Compound; Space group; Functional; net spin moment [μ_B/atom]
AlRbTe₂; #15; ML-HSE06; 0.00